## SrPbS2 (P4/nmm)
ML-rev-vdW-DF2 results
formation energy from the elements: -1.45 eV per atom

## TaTlCu6Te18W5 (C2/c)
ML-r2SCAN+rVV10 results
formation energy from the elements: -0.12 eV per atom

## Zr3CN2 (C2/c)
ML-r²SCAN results
formation energy from the elements: -1.68 eV per atom

## Nb6Co2Sn7Pd4Pt4 (Pmm2)
ML-r²SCAN results
formation energy from the elements: -0.48 eV per atom

## Zn2Ni3VO8 (R-3m)
ML-r2SCAN+U results
formation energy from the elements: -1.65 eV per atom

## ScMgGe4 (F-43m)
ML-r²SCAN results
formation energy from the elements: -0.11 eV per atom

## Ca2Y6Al3InAu18 (Amm2)
ML-r²SCAN results
formation energy from the elements: -0.78 eV per atom

## Cs15Co7Bi7Au (P21/m)
ML-r²SCAN results
formation energy from the elements: -0.21 eV per atom